ML estimates for real and hypothetical materials (not calculations)

formula	theory	remark	Young's modulus [GPa]
a-B46N15Si39 (2.458 g/cm3)	ML-r2SCAN+rVV10	a learned potential made the glass	179
amorphous Se41Zn40Nb19 oxide	ML-r2SCAN+rVV10	a learned potential made the glass	56
a-HfO2-SnO2-ZnO (molar ratio 47:29:24)	ML-r2SCAN+rVV10	a learned potential made the glass	130
amorphous Hf36Te27Ga24Zn13 oxide	ML-r2SCAN+rVV10	a learned potential made the glass	89
a-B7N87Si6	ML-r2SCAN meta-GGA	a learned potential made the glass; the modulus is about 15% above a fully relaxed glass's	43.7
a-SiO2-WO3-ZnO-In2O3 (molar ratio 51.3:24.6:21.5:2.6)	ML-r2SCAN+rVV10	a learned potential made the glass	50.6
a-SnO2-Sc2O3 (molar ratio 76.5:23.5)	ML-r2SCAN+rVV10	a learned potential made the glass	132
a-SnO2-In2O3-Sc2O3 (molar ratio 66.7:28:5.3)	ML-r2SCAN+rVV10	a learned potential made the glass	120